Surrogate-model predictions

- 3C-SiC (F-43m), N atom occupying a C site next to Te substituting for Si: ML-HSE06 charge-neutral pair binding energy 0.22 eV
- HfO2 (Pca21), Se occupying one O site in the first coordination shell of one Na atom in place of a host Hf atom: surrogate HSE06 Fermi-level-dependent binding energy at the host's own trapped hole's level 3.41 eV
- α-Ge, S substituting for Ge with Mg at a site normally held by Ge as its nearest neighbour: surrogate HSE06 pair binding energy (Mg_Ge(-2) + S_Ge(+2) → Mg_Ge–S_Ge(0)) 1.97 eV
- zinc-blende GaP, zirconium on the gallium site beside an aluminum atom occupying a gallium site: ML-estimated HSE06 binding energy of the -1 complex 0.05 eV
- α-quartz SiO2, Zr atom occupying a Si site paired with a N atom at an interstitial site: ML-predicted HSE06 binding energy in the neutral charge state 0.42 eV
- zinc-blende InP, Fe on In's site next to Zr on In's site: ML-HSE06 fixed-charge binding energy for Fe_In(0) + Zr_In(+1) → Fe_In–Zr_In(+1) 0.05 eV
- monoclinic Ga2O3, Sn at a site normally held by Ga as a nearest neighbour of one C atom in an interstitial position: ML-predicted HSE06 fixed-charge binding energy for Sn_Ga(+1) + C_i(+2) → Sn_Ga–C_i(+3) -0.79 eV
- Hf0.5Zr0.5O2 in hafnia's polar orthorhombic form, with Hf and Zr in alternate (001) planes, Re on Zr's site next to Y on Hf's site: ML-HSE06 pair binding energy for a Fermi level at mid-gap 0.41 eV
- argutite (GeO2), N on O's site next to interstitial Mn: estimated HSE06 binding energy (positive if they attract) (N_O(-1) + Mn_i(+2) → N_O–Mn_i(+1)) 1.8 eV
- β-Si3N4, complex of oxygen at a nitrogen site and substitutional zirconium on the silicon sublattice: ML-estimated HSE06 Fermi-level-dependent binding energy at the conduction band's bottom 0.3 eV
- α-Al2O3 (R-3c), Zn on the Al sublattice adjacent to the Sr_Al substitutional defect: surrogate HSE06 binding energy associated with Sr_Al(0) + Zn_Al(-1) → Sr_Al–Zn_Al(-1) 0.46 eV
- rock-salt MgO, La substituting for Mg next to a Te_O substitution: ML-HSE06 energy released by the reaction La_Mg(+1) + Te_O(0) → La_Mg–Te_O(+1) 0.19 eV
- rutile (TiO2), C on Ti's site next to F on O's site: ML-estimated HSE06 neutral-state association energy 0.5 eV
- antiferrodistortive SrTiO3, Be on the Ti site beside Be replacing a Sr atom: ML-HSE06 binding energy (positive if they attract) (Be_Sr(0) + Be_Ti(-2) → Be_Sr–Be_Ti(-2)) 0.07 eV
- wurtzite ZnO, molybdenum in place of one zinc atom next to sulfur in place of one oxygen atom: estimated HSE06 binding energy (attraction positive) for Mo_Zn(+1) + S_O(0) + e⁻ → Mo_Zn–S_O(0) 0.13 eV
- wurtzite GaN (P63mc), complex of the C-on-Ga substitution and Y on the Ga sublattice at nearest-neighbour separation: ML-estimated HSE06 binding energy (positive if they attract) (Fermi level at mid-gap) 0.6 eV
- wurtzite AlN, Se at a N site beside a Ga atom occupying a N site: estimated HSE06 pair binding energy at total charge -1 1.2 eV
- bulk hexagonal BN, Mg on B's site next to Zr on B's site: estimated HSE06 fixed-charge binding energy for Mg_B(+1) + Zr_B(+1) → Mg_B–Zr_B(+2) 0.6 eV
- InGaZnO4 (P2/m), complex of K on the In site and Li substituting for Ga, an ordered alloy: estimated HSE06 binding energy (attraction positive) for K_In(0) + Li_Ga(-1) → K_In–Li_Ga(-1) 1 eV
- bixbyite Y2O3, Ti_Y substitution beside germanium replacing an yttrium atom: ML-HSE06 binding energy (positive if they attract) (Ge_Y(+1) + Ti_Y(+1) → Ge_Y–Ti_Y(+2)) 0.33 eV
- SiGe, ordered as zinc blende (the real alloy is random), P on Si's site next to interstitial N: ML-HSE06 binding energy in the neutral charge state 1.26 eV
- monoclinic ZrO2 (P21/c), nearest-neighbor pair of N in place of one O atom and Ba in place of one Zr atom: estimated HSE06 binding energy of the pair in charge state +5 1.69 eV
- bixbyite In2O3, Ca_In substitutional defect directly beside the N-on-O substitution: ML-estimated HSE06 binding energy (positive if they attract) (Ca_In(0) + N_O(+4) → Ca_In–N_O(+4)) 2.26 eV
- diamond cubic Si (Fd-3m), complex of one Mg atom in place of a host Si atom and interstitial Mn at nearest-neighbour separation: surrogate HSE06 energy lowering upon pairing, Mg_Si(-1) + Mn_i(+2) → Mg_Si–Mn_i(+1) 2.14 eV
- alpha-SnO, B_Sn-N_i complex: estimated HSE06 energy gain upon B_Sn(0) + N_i(+1) → B_Sn–N_i(+1) 1.14 eV
- zinc-blende ZnSe, 1NN complex of a single Cl atom replacing Se with interstitial F: ML-HSE06 binding energy (positive if they attract) (Fermi level at the conduction band's bottom) 0.7 eV
- hexagonal La2O3, Re on La's site next to interstitial Li: ML-predicted HSE06 binding energy (positive if they attract) (between neutral defects) 1.15 eV
- fluorite CaF2, Se-on-F substitution as a nearest neighbour of one Be atom in place of a host Ca atom: ML-estimated HSE06 binding energy for E_F pinned at the conduction band's bottom 0.53 eV